# Learned estimates of DFT results (not simulated directly)

Crystal & Space group & Theory & Predicted band gap E$_g$ [eV] \\
\hline
Bi2 O4 Pb1 & C2/m & ML-DFT-HSE06 & 2.36 \\